triclinic Al8V4CrTe3O24 [P-1] | ML-r2SCAN+U | effective mass of holes: 15.9 m0
triclinic GaAl8N9 [P-1] | ML-r²SCAN | compression modulus: 213 GPa